crystal, symmetry, system, method, result
TlIn6PbCl15, P312, -, ML-r2SCAN and r2SCAN+rVV10, static dielectric constant 13.0
LiSr2SiO4F, P21/m, at 300 K, ML-r2SCAN, isotopically pure lattice thermal conductivity 1.52 W/(m K)